Estimates, from a fitted model

For each compound: ML-estimated bandgap [eV]; ML-estimated shear modulus [GPa]; ML-estimated average volume per atom [Å³]
CsFeI0.38Br2.62, 2.74, 7.4, 32.7
Rb2AgAsS4, 2.16, 8.4, 28.6
Mg0.3Zn2.7CdSe4, 2.45, 22.9, 24.2
Cs5In3SnP6, 1.54, 12.4, 33.7
Er1.8Sc0.2S3, 2.36, 35.9, 22.6
Ag2SiHgO4 (#31), 2.11, 16.6, 14.02
InAgHg3Se5, 0.71, 14.6, 27.1
MgAs, 1.08, 31.1, 21.7
K2WSe4 (potassium tetraselenotungstate), 1.94, 6.3, 31.7
KSmCr2O8 (#12), 2.47, 21.5, 15.27
Y0.06LiF0.94, 6.32, 39.2, 9.08
BiCuOS0.15Se0.85, 0.82, 33.7, 17.26
CdS0.1Se0.9, 1.74, 16.1, 27.6
Cu10Cd2Sb4Se13, 0.95, 19.0, 22.4
ZrTe2O6, 4.15, 23.7, 15.99
LuCuSe3, 0.91, 21.3, 22.5
RbLuS1.94Se0.06, 3.87, 30.6, 26.2
Ti0.7Fe0.3O2, 2.01, 80, 10.91
ZnWN2, 1.29, 133, 10.14
Sc3PS3, 1.36, 46.4, 20.0
Cs1.7Rb0.3AgPS4, 2.73, 7.7, 29.9
Ba0.2Ca0.8Sr2Hf2O7, 5.57, 83, 14.26
Mg2Pb0.99Ga0.01, 0.14, 26.9, 26.7
GdB(SbS4)2, 2.04, 14.7, 23.4